Machine-learning estimates, not calculations

According to ML-predicted r2SCAN+rVV10, P63mc ZnO(0001)A on P-3m1 HfSe2(0001) has a work of separation per unit area of 0.93 J m-2.
At the ML-predicted r2SCAN+rVV10 level, TaNi2(110) [I4/mmm] on SrHg(100) [Pm-3m] shows a work of separation per unit area of 2.39 J m-2.
According to ML-predicted r2SCAN+rVV10, aluminum carbide (0001) [R-3m] on zirconium silicate (100) [I4_1/amd] has a work of separation per unit area of 1.08 J m-2.
At the ML-predicted r2SCAN+rVV10 level, dicalcium silicide (001) [Pnma] on beryllium selenide (100) [F-43m] shows a work of separation per unit area of 1.39 J m-2.